Predictions of a model fitted to DFT (not first-principles results)

BaO₆SbTa (112̄0) (space group P3̄1c), from the bulk band edges
functional: ML-r2SCAN
ionization energy: 7.48 eV

monolayer PdS₂ contacted by Sn (100)
functional: ML-r2SCAN+rVV10 with HSE06 band edges
remark: this method failed a lab check
electron barrier: 0.48 eV